# Approximate values from a learned model for materials that may not exist (not calculations)

We ran ML-r2SCAN meta-GGA on the (103) surface of Te11MoO36 (Pmmm) (from the bulk band edges) and found that its electron affinity is 7.4 eV. When orthorhombic Ga3PSe3(010) (No. 31) (from the bulk band edges) is calculated with ML-HSE06 hybrid DFT, the electron affinity is 4.1 eV. We ran ML-r2SCAN meta-GGA on monoclinic PbGa2O4(11-1) (No. 5) (from the bulk band edges) and found that its electron affinity is 2.9 eV. When monoclinic B2S3(102) (No. 14) (from the bulk band edges) is calculated with ML-r2SCAN+rVV10, the electron affinity is 4.2 eV. When orthorhombic TlSbBrF3(100) (No. 62) (from the bulk band edges) is calculated with ML-r2SCAN meta-GGA, the electron affinity is 2.5 eV. When tetragonal ZnMgSe2(102) (No. 122) (from the bulk band edges) is calculated with ML-r2SCAN+rVV10, the electron affinity is 3.7 eV. When rhombohedral Ba2Ge7O16(11-23) (No. 148) (from the bulk band edges) is calculated with ML-HSE06 hybrid DFT, the electron affinity is 3.2 eV. When rhombohedral CrI3(10-11) (from the bulk band edges) is calculated with ML-HSE06 hybrid DFT, the electron affinity is 4.8 eV. When cubic InAuAs4S8(311) (No. 216) (from the bulk band edges) is calculated with ML-r2SCAN meta-GGA, the electron affinity is 4.7 eV. When monoclinic BaCaCd2Si4Ni2O14(001) (No. 14) (from the bulk band edges) is calculated with ML-r2SCAN meta-GGA, the electron affinity is 2.3 eV. We ran ML-HSE06 hybrid DFT on cubic GaF3(111) (No. 221) (from the bulk band edges) and found that its electron affinity is 5.4 eV. We ran ML-r2SCAN meta-GGA on triclinic V2Zr3La4C2N14(110) (No. 2) (from the bulk band edges) and found that its electron affinity is 2.9 eV. We ran ML-HSE06 hybrid DFT on monoclinic PO2(100) (No. 15) (from the bulk band edges) and found that its electron affinity is 2.3 eV. When monoclinic SnMgNP(001) (No. 9) (from the bulk band edges) is calculated with ML-HSE06 hybrid DFT, the electron affinity is 3.4 eV. We ran ML-HSE06 hybrid DFT on monoclinic Ti15AlO32(101) (No. 8) (from the bulk band edges) and found that its electron affinity is 6.0 eV. We ran ML-HSE06 hybrid DFT on monoclinic WSrRa2O6(11-1) (No. 12) (from the bulk band edges) and found that its electron affinity is 1.1 eV. We ran ML-r2SCAN+rVV10 on orthorhombic Zn2CdMg2Se5(010) (No. 72) (from the bulk band edges) and found that its electron affinity is 4.2 eV. When tetragonal SnZn2GeP4(110) (No. 82) (from the bulk band edges) is calculated with ML-HSE06 hybrid DFT, the electron affinity is 3.8 eV. When monoclinic Mo2FeY2N8(001) (No. 4) (from the bulk band edges) is calculated with ML-HSE06 hybrid DFT, the electron affinity is 4.4 eV. We ran ML-r2SCAN meta-GGA on tetragonal AlNa2BO4(114) (No. 82) (from the bulk band edges) and found that its electron affinity is 0.6 eV. We ran ML-HSE06 hybrid DFT on cubic Th2Ca3S9(100) (No. 221) (from the bulk band edges) and found that its electron affinity is 3.2 eV. We ran ML-r2SCAN meta-GGA on cubic Al3InP4(100) (No. 215) (from the bulk band edges) and found that its electron affinity is 3.6 eV. When triclinic RbLuTeO3Cl2(001) (No. 2) (from the bulk band edges) is calculated with ML-HSE06 hybrid DFT, the electron affinity is 1.8 eV. We ran ML-r2SCAN meta-GGA on the (0001) surface of CuSnO3 (R3c) (from the bulk band edges) and found that its electron affinity is 5.4 eV. We ran ML-HSE06 hybrid DFT on orthorhombic TaCuO3(100) (No. 62) (from the bulk band edges) and found that its electron affinity is 3.9 eV. When orthorhombic InSr3P3(101) (No. 62) (from the bulk band edges) is calculated with ML-HSE06 hybrid DFT, the electron affinity is 1.5 eV. When the (101) surface of LiNdO2 (I41/amd) (from the bulk band edges) is calculated with ML-r2SCAN meta-GGA (remark: 4f levels left out), the electron affinity is 1.1 eV. We ran ML-HSE06 hybrid DFT on orthorhombic CuYSe2(102) (No. 62) (from the bulk band edges) and found that its electron affinity is 3.6 eV. We ran ML-HSE06 hybrid DFT on the (110) surface of CaZnO2 (I-42d) (from the bulk band edges) and found that its electron affinity is 1.9 eV. When monoclinic LiRaRb3B3H15(001) (No. 4) (from the bulk band edges) is calculated with ML-HSE06 hybrid DFT, the electron affinity is -0.1 eV. We ran ML-HSE06 hybrid DFT on hexagonal V2O5(10-10) (No. 176) (from the bulk band edges) and found that its electron affinity is 6.3 eV. When orthorhombic KBiSe2O6(001) (No. 62) (from the bulk band edges) is calculated with ML-HSE06 hybrid DFT, the electron affinity is 2.0 eV.